Machine-learning estimates, not calculations

With ML-predicted r²SCAN+rVV10, we obtain for a film of TiTe2(0001) on MgCu2(111) a work of separation (WoS) of 1.2 J/m^2.
With ML-predicted r²SCAN+rVV10, we obtain for a film of Ti5Al2C3(0001) on Bi2O2Te(112) (remark: this method failed a lab check: work of separation) a work of separation (WoS) of 4.4 J/m^2.
Calculations on a film of LaCd(110) on ZnTe(110) with ML-predicted r²SCAN+rVV10 (remark: this method failed a lab check: work of separation) yield a work of separation (WoS) of 1.2 J/m^2.
With ML-predicted r²SCAN+rVV10, we obtain for Nb(110) on orthorhombic perovskite-type LaInO3(010) (remark: this method failed a lab check: a work of adhesion's change between two substrates) an interfacial cleavage energy of 3.4 J/m^2.